glassy Zr₀.₆₄Nb₀.₂₁Ti₀.₁₅O₂.₁₀₅ was studied in ML-r²SCAN (remark: a learned potential made the glass), where its static dielectric constant ε0 equals 24.5.
Within ML-r²SCAN, glassy Te₀.₅₂B₀.₂₅Zr₀.₁₇Al₀.₀₆O₁.₈₄₅ (remark: a learned potential made the glass) is found to have a static dielectric constant ε0 of 14.8.
Within ML-r²SCAN, amorphous Ni66Si34 oxide (remark: a learned potential made the glass) is found to have a static dielectric constant ε0 of 8.4.
Within ML-r²SCAN, glassy Ta₀.₇₁Pb₀.₂₉O₂.₀₆₅ (remark: a learned potential made the glass) is found to have a static dielectric constant ε0 of 20.6.